Formula & Symmetry & Method & Unscreened free-electron (Drude) plasma energy [eV] \\
\hline
YHfMn2Nb2Si4 & R-3m & ML-DFT (r2SCAN) & 2.15 \\
Ba3GaAg4Rh & C2/m & ML-DFT (r2SCAN) & 2.72 \\
Y6GaAs2Te3 & C2/m & ML-DFT (r2SCAN) & 2.90 \\
CaAlGa2Au10 & P-3m1 & ML-DFT (r2SCAN) & 5.37 \\